# A fitted model's guesses for known or invented materials (not first-principles results)

When the (1 0 0) surface plane of magnesioferrite (magnesium ferrite) is calculated with ML-r²SCAN, the r2SCAN-calculated adsorption energy E_ads for H₂O is -1.07 eV.
When MoZn₁₃ [P1̄] is calculated with ML-r²SCAN, the electrical resistivity at 300 K is 26.9 micro-ohm cm.
When the (101̄0) surface plane of AgK₂ [P6₃/mmc] is calculated with ML-r²SCAN+rVV10, the E_surf is 0.14 J m-2.
We ran ML-r²SCAN+rVV10 on Tl₂S (thallium(I) sulfide) [P3̄m1] (remark: without LO-TO splitting) and found that its ω_max(Γ) is 180 cm^-1.
When Al0.75Ga0.25P/GaAs0.1875P0.8125 on GaAs(001) is calculated with ML-HSE06 + SOC (remark: this method failed a lab check), the ΔEc (GaAs₀.₁₈₇₅P₀.₈₁₂₅ relative to Al₀.₇₅Ga₀.₂₅P) is 0.31 eV.
We ran ML-r²SCAN on amorphous 56.2SiO₂·31.5MgO·6.7Y₂O₃·5.6Sc₂O₃ (remark: a learned potential made the glass) and found that its ΔEf is -3.12 eV/atom.
When YIr on c-BN(110) is calculated with ML-r²SCAN with HSE06 band edges (remark: this method failed a lab check), the n-type Schottky barrier height is 2.56 eV.
When Hg₂Mn₃Mo₅S₁₅Se₅ [R3c] is calculated with ML-r²SCAN and r²SCAN+rVV10, the total (electronic + ionic) dielectric constant is 12.4.
When MoSi₂(001) (I4/mmm) on a BaF₂(110) (Fm3̄m) substrate, lattice match 2 is calculated with ML-r²SCAN+rVV10 with HSE06 band edges (remark: this method failed a lab check), the n-type Schottky barrier height is 3.07 eV.
We ran ML-r²SCAN+rVV10 on CsI₃Ti [C2/c] (calculated at 300 K) and found that its lattice contribution to thermal conductivity in the isotopically pure limit is 0.39 W m⁻¹ K⁻¹.
We ran an ML model of a dielectric-dependent hybrid + SOC on the YLuO₃–SrZrO₃ heterointerface (substrate: GdScO₃(001)) (remark: this method failed a lab check) and found that its ΔEc (SrZrO₃ relative to YLuO₃) is -1.49 eV.
When MoSSe monolayer (S side down) supported on CoSi₂(111) is calculated with ML-r²SCAN+rVV10 with HSE06 band edges (remark: this method failed a lab check), the n-type Schottky barrier height is 0.77 eV.
When Na2SrPuO4 [P2/m] is calculated with ML-HSE, the predicted band-gap energy is 3.16 eV.
We ran ML-r²SCAN+rVV10 with HSE06 band edges on Co₂Si(101) (Pnma) on a SrCuAs(101̄2) (P6₃/mmc) substrate (remark: this method failed a lab check) and found that its n-type Schottky barrier height is 0.50 eV.
We ran ML-r²SCAN and r²SCAN+rVV10 on AgSe₂Y [P2₁/c] and found that its total (electronic + ionic) dielectric constant is 17.2.
We ran ML-r²SCAN+U on La3BeAlO7 [P63] (at 300 K) and found that its lattice contribution to thermal conductivity in the isotopically pure limit is 3.05 W m⁻¹ K⁻¹.
We ran ML-r²SCAN on the (112) surface of Rh2IrSb [I4/mmm] and found that its r²SCAN adsorption energy of F is 0.00 eV.
We ran ML-r²SCAN on ordered Rb₀.₅Li₀.₅BC₇ [P4₃] and found that its predicted band-gap energy is 0.09 eV.
When ordered Ca₂FeBr₀.₅Cl₀.₅O₃ [Cmm2] is calculated with ML-HSE, the predicted band-gap energy is 4.23 eV.
When amorphous Ge₇As₂₉Se₆₄ is calculated with ML-r²SCAN with HSE06's shift (remark: a learned potential made the glass; this method failed a lab check), the predicted E_Tauc is 1.61 eV.
We ran ML-r²SCAN+rVV10 on amorphous Si80B20 oxynitride with 62% N (remark: a learned potential made the glass) and found that its energy of formation is -1.63 eV/atom.
We ran ML-r²SCAN+rVV10 on R-3 ScCl3(0001) on Im-3m K(111) (remark: this method failed a lab check) and found that its interface separation energy is 0.71 J m-2.
We ran ML-r²SCAN on the neutral point defect V_Zr in Eu₄In₂Zr [I4₁/amd] (at the Zr-rich extreme) and found that its formation energy E_f is 0.95 eV.
When Fe₈Ge₄LuScSi₂ [I4/mmm] is calculated with ML-GGA-PBEsol, the electrical resistivity at 300 K is 82 micro-ohm cm.